Estimated by a model fitted to DFT

surrogate HSE06 gives the Ge_Al-Fe_i complex in α-Al2O3 (space group R-3c) (remark: shallow levels aren't counted) a transition level for +3/+2 relative to the VBM of 2.63 eV.
surrogate HSE06 predicts that Ba on Ga's site next to F on O's site in beta-Ga2O3 (space group C2/m) (remark: shallow levels aren't counted) has a +1/0 level relative to the VBM of 0.91 eV.